- amorphous Hf0.6Al0.4O1.8 in contact with Ge: ML-r²SCAN with hybrid band edges (remark: a learned potential made the glass; this method failed a lab check) band offset CBM(Hf0.6Al0.4O1.8) − CBM(Ge) 2.87 eV
- AlVS4 in I222, no. 23: ML-r²SCAN+rVV10 hole effective mass 1.68 m_0